- Ta2Se contact to α-In2Se3 monolayer (octahedral In down): ML-r²SCAN+rVV10 with HSE06 band edges (remark: this method failed a lab check) n-SBH -0.4 eV
- monolayer PtTe2 on Ru(10-11): ML-r²SCAN+rVV10 with HSE06 band edges (remark: this method failed a lab check) n-SBH 1.1 eV
- In (101) contact to GeS monolayer: ML-r²SCAN+rVV10 with HSE06 band edges (remark: this method failed a lab check) n-SBH 0.8 eV
- monolayer GeS on Ti2CCl2: ML-r²SCAN+rVV10 with HSE06 band edges (remark: this method failed a lab check) n-SBH 1.6 eV
- HfN (100) contact to HfSe2 monolayer: ML-r²SCAN+rVV10 with HSE06 band edges (remark: this method failed a lab check) n-SBH 0.1 eV
- Cu3Au (111) contact to PdSe2 monolayer: ML-r²SCAN+rVV10 with HSE06 band edges (remark: this method failed a lab check) n-SBH 0.9 eV
- monolayer BiOI on AuIn2(111): ML-r²SCAN+rVV10 with HSE06 band edges (remark: this method failed a lab check) n-SBH -0.4 eV
- ZrTe2 contact to BiOCl monolayer: ML-r²SCAN+rVV10 with HSE06 band edges (remark: this method failed a lab check) n-SBH 0.3 eV
- TaN (110) contact to MoS2 monolayer: ML-r²SCAN+rVV10 with HSE06 band edges (remark: this method failed a lab check) n-SBH 0.5 eV
- Ti2CCl2 contact to TiS3 monolayer: ML-r²SCAN+rVV10 with HSE06 band edges (remark: this method failed a lab check) n-SBH 0.3 eV
- Nb2CS2 contact to HfSe2 monolayer: ML-r²SCAN+rVV10 with HSE06 band edges (remark: this method failed a lab check) n-SBH 0.9 eV
- monolayer ZrNCl on Cd(10-10): ML-r²SCAN+rVV10 with HSE06 band edges (remark: this method failed a lab check) n-SBH 0.2 eV
- W (110) contact to ZrS3 monolayer: ML-r²SCAN+rVV10 with HSE06 band edges (remark: this method failed a lab check) n-SBH 0.0 eV
- HfSiS contact to GeSe monolayer: ML-r²SCAN+rVV10 with HSE06 band edges (remark: this method failed a lab check) n-SBH 1.4 eV
- Cd (10-10) contact to ZrS3 monolayer: ML-r²SCAN+rVV10 with HSE06 band edges (remark: this method failed a lab check) n-SBH 0.0 eV
- As (01-12) contact to PtSe2 monolayer: ML-r²SCAN+rVV10 with HSE06 band edges (remark: this method failed a lab check) n-SBH 0.6 eV